Surrogate-model predictions

Q: What does ML-r2SCAN+rVV10 give for a film of iron platinum (001) on V3Sb(100)?
A: The work of separation (WoS) is 4.64 J/m^2.

Task: estimate the ML-r2SCAN+rVV10 result for Cmcm VB(010) on P6/mmm CoSn(20-21).
Answer: work of separation (WoS) 3.64 J/m^2

Task: estimate the ML-r2SCAN+rVV10 result for R-3m RbYS2(11-20) on P63/mmc GaS(0001).
Answer: work of separation (WoS) 0.27 J/m^2

Q: What does ML-r2SCAN+rVV10 give for a film of hexagonal gallium nitride (11-20) on silver sulfate (001)?
A: The work of separation (WoS) is 1.05 J/m^2.

Q: What does ML-r2SCAN+rVV10 give for a film of zirconium trialuminide (001) on platinum(111)?
A: The work of separation (WoS) is 5.1 J/m^2.

Q: What does ML-r2SCAN+rVV10 give for a film of nickel nitride (0001) on Ta2GaC(0001)?
A: The work of separation (WoS) is 5.68 J/m^2.

Q: What does ML-r2SCAN+rVV10 give for fluorite-structured thorium dioxide (111) covered by platinum(111) (remark: this method failed a lab check: a work of adhesion's change between two substrates)?
A: The interfacial cleavage energy is 1.26 J/m^2.

Q: What does ML-r2SCAN+rVV10 give for a film of aluminum(111) on Ba3In2O6(001) (remark: this method failed a lab check: work of separation)?
A: The work of separation (WoS) is 1.47 J/m^2.

Task: estimate the ML-r2SCAN+rVV10 result for I4/mmm Gd2BiO2(101) on I4/mmm WSi2(101).
Answer: work of separation (WoS) 1.7 J/m^2

Q: What does ML-r2SCAN+rVV10 give for Pm-3m YbHg(110) on Pnma NiSi(001)?
A: The work of separation (WoS) is 2.36 J/m^2.

Q: What does ML-r2SCAN+rVV10 give for rock salt-structured zirconium carbide (110) covered by CuPd(110) (remark: this method has passed no lab check, and failed one on pairs that react)?
A: The interfacial cleavage energy is 3.93 J/m^2.

Task: estimate the ML-r2SCAN+rVV10 result for Ni(001) on ThO2(110) (fluorite structure) (remark: this method failed a lab check: a work of adhesion's change between two substrates).
Answer: interfacial cleavage energy 1.46 J/m^2